Values estimated by a neural network for materials that may not exist (not first-principles results)

ML-r2SCAN gives the (001) surface of NaRaH3 (Imma) an IP of 4.11 eV.
ML-r2SCAN gives the (10-1) surface plane of ordered In2Si0.5Ge0.5S (#2) an IP of 4.93 eV.
ML-r2SCAN+rVV10 gives the (011) surface plane of Gd2SnO2S3 (#62) an IP of 5.63 eV.
ML-r2SCAN gives the (011) surface plane of P8O17 (#11) an IP of 7.20 eV.
ML-r2SCAN gives the (01-12) surface plane of CdCN2 (#166) an IP of 5.06 eV.
ML-r2SCAN predicts that the (121) surface of LaAlO3 (Pnma) has an IP of 6.45 eV.
ML-r2SCAN gives the (010) surface of Sc2Hf2O7 (C2/m) an IP of 6.45 eV.
ML-r2SCAN predicts that the (210) surface plane of YInSe3 (#62) has an IP of 5.89 eV.
ML-r2SCAN+rVV10 gives the (100) surface plane of Na2MgGeS4 (#15) an IP of 5.73 eV.
ML-r2SCAN predicts that the (01-11) surface plane of Pr2O2Se (#164) (remark: 4f levels left out) has an IP of 4.83 eV.
ML-r2SCAN predicts that the (120) surface plane of Na2SnN2 (#14) has an IP of 3.29 eV.
ML-r2SCAN+rVV10 gives the (101) surface plane of ordered Ca2Si4Sn0.5Ge4.5 (#82) an IP of 4.30 eV.
ML-r2SCAN+rVV10 predicts that the (110) surface plane of C10H12N4O5S (#1) has an IP of 5.86 eV.
ML-r2SCAN gives the (112) surface plane of MgBeTe2 (#115) an IP of 5.74 eV.
ML-r2SCAN predicts that the (11-1) surface plane of SrMg2TeO6 (#12) has an IP of 5.74 eV.
ML-r2SCAN+rVV10 gives the (201) surface plane of BiTlW2O8 (#12) an IP of 6.93 eV.
ML-r2SCAN+rVV10 gives the (221) surface of Sr4PbAs4 (P-43n) an IP of 3.21 eV.
ML-r2SCAN gives the (21-31) surface plane of Gd3AlO6 (#148) an IP of 5.10 eV.
ML-r2SCAN predicts that the (001) surface plane of PbRuO3 (#55) has an IP of 4.28 eV.
ML-r2SCAN predicts that the (110) surface plane of Hg2AuCrO4 (#55) has an IP of 5.40 eV.
ML-r2SCAN+rVV10 predicts that the (11-20) surface of As2Te3 (P63cm) has an IP of 4.96 eV.
ML-r2SCAN predicts that the (110) surface plane of Rb2BaPa2O7 (#33) has an IP of 4.04 eV.
ML-r2SCAN+rVV10 predicts that the (210) surface plane of CsIO2F2 (#29) has an IP of 7.21 eV.
ML-r2SCAN+U+rVV10 predicts that the (100) surface plane of NiP2O6 (#15) has an IP of 8.30 eV.